Values estimated by a neural network

| Crystal | Symmetry | Functional | Spin polarisation of current [%] |
|---|---|---|---|
| LiMgPdSn-type GaNiCoMn | - | ML-r²SCAN | 97 |
| YNbV | P4/nmm | ML-r²SCAN | 1 |
| Ti8Ni3BMo4 | C2/m | ML-r²SCAN | 2 |
| Fe2S5 | C2/c | ML-r²SCAN | -2 |